A machine-learned model estimated all of the following values to approximate the stated functional; they are not calculations or measurements. Some random noise has been added.

Estimated binding energy (positive if they attract) (between neutral defects) for the Li_Si–Sc_i complex in zinc blende Si0.5Ge0.5 (ordered alloy) (ML-predicted hybrid DFT (HSE06)): 2.9 eV.
For the binding energy (positive if they attract) (between neutral defects) of a defect pair of a F interstitial and a Pt interstitial in diamond-cubic germanium (Fd3̄m), ML-predicted hybrid DFT (HSE06) yields 1.3 eV.
At the ML-predicted hybrid DFT (HSE06) level, the binding energy (energy released on pairing) for neutral defects for Nb(Ge)-Cu(i) in diamond-cubic Ge (Fd-3m, no. 227) is about 2.0 eV.
ML-predicted hybrid DFT (HSE06) puts the binding energy of the complex (neutral pair from neutral constituents, energy released on pairing) for Hf on Ge's site next to Pd on Ge's site in diamond-cubic Ge (Fd-3m) at 1.1 eV.
Within the ML-predicted hybrid DFT (HSE06) approximation, the total association energy (energy released when the vacancy and all dopants come together, all species neutral) for the BeSeV complex in diamond cubic Si (Fd-3m) takes the value 4.4 eV.
System: the Cd-Hf pair (Cd_Si–Hf_Si) in diamond cubic silicon (Fd-3m, cubic); functional: ML-predicted hybrid DFT (HSE06); binding energy (neutral defects, energy released on pairing): 0.94 eV.
In ML-predicted hybrid DFT (HSE06), the E_bind (neutral pair from neutral constituents, positive = bound) associated with Cd on Ge's site next to interstitial S in diamond-cubic Ge (Fd-3m) is about 1.0 eV.
